Surrogate-model predictions for known or invented materials

Calculations on Zr₂CuSb [P2₁/m] with ML-DFT-r2SCAN yield a plasma frequency of 3.40 eV.
With ML-DD-RSH-CAM, we obtain for substitutional Hf on the Ta site (HfTa) in Ag₃TaS₄ [P4̄3m] (remark: further charges may be stable) a transition level above valence band (0/-1) of 0.75 eV.
With ML-DFT-r2SCAN, we obtain for the neutral H vacancy (VH) in C₁₃H₁₀N₂O₆ [P1̄] (H-rich) a formation energy of 1.88 eV.
With ML-r²SCAN+rVV10 with HSE06 band edges, we obtain for the silica (100) [P4₁2₁2]/lanthanum oxybromide (001) [P4/nmm] heterointerface, lattice match 2 a valence offset (film less substrate) of -1.21 eV.
Calculations on the GaPSb (81.25% Sb)–In₀.₁₂₅Al₀.₇₅Ga₀.₁₂₅Sb heterointerface grown on InSb(001) with ML-HSE06 + spin-orbit coupling (remark: this method failed a lab check) yield an electron barrier from the first layer into the second of 0.90 eV.
With ML-DFT-r2SCAN, we obtain for La3Ag9GeGa2 [P-3m1] a plasma frequency of 3.27 eV.
Calculations on the MgBa₂S₃(201) surface [Cmc2₁] with ML-r²SCAN+rVV10 yield a surface energy of 0.58 J/m².
Calculations on Mn₄B₆PoO₁₂ [I4̄3m] with ML-r²SCAN+U yield a formation energy of -2.33 eV per atom.
Calculations on a stack with a mixed oxide of cesium (75%) and gadolinium (25%) between amorphous SiO₂ and amorphous HfO₂ with ML-DFT-r2SCAN (remark: a learned potential made the glass; this method failed a lab check; the HfO2 is largely crystalline) yield a threshold shift of -1.772 V.
With ML-BEEF-vdW, on RPBE's structures, we obtain for the TaMo₄C(0001) surface [P6₄22] an adsorption energy of H by BEEF-vdW of -0.77 eV.
With ML-r²SCAN+rVV10 with HSE06 band edges, we obtain for titanium aluminide (110) [P4/mmm] on a Bi₂MoO₆ (110) [Pca2₁] substrate (remark: this method failed a lab check) an electron barrier of 0.10 eV.
With ML-DFT-r2SCAN, we obtain for BaSr₂Ti₂H₁₄ [I4/mmm] (at T = 300 K) an isotopically pure lattice thermal conductivity of 7.3 W/(m K).
Calculations on the VPtRhSn(102) surface [Pmmm] with ML-DFT-r2SCAN yield a surface energy of 1.62 J/m².
With ML-DFT-r2SCAN, we obtain for amorphous Ti68Mg19Y13 (remark: a learned potential made the glass; the modulus is about 15% above a fully relaxed glass's) a Young's modulus of 66 GPa.
With ML-DFT-r2SCAN, we obtain for the (001) surface of YTi5Zn14Pt [Fmmm] a work function of 3.93 eV.
Calculations on substitutional Cr on the Sb site (CrSb) in RbSb(TaO₄)₂ [P3̄] with ML-r²SCAN with HSE06 band edges (remark: further charges may be stable) yield a transition level above valence band (0/-1) of 2.59 eV.